Learned estimates of DFT results (not simulated directly):

1. amorphous Ga0.9Zr0.1Se1.13N0.28 on Si: ML-r²SCAN with hybrid band edges (remark: a learned potential made the glass; this method failed a lab check) conduction band discontinuity ΔE_c (positive if higher in the insulator) 0.76 eV
2. wurtz-stannite Li2CdSiS4, V_{S}^0 center, S-rich: ML-HSE06 E_form 3.05 eV